Ba1 C2 Rh8 Sr1 (space group R-3m, no. 166); ML-r2SCAN meta-GGA; visible light transmittance of a 10 nm film: 24.8 %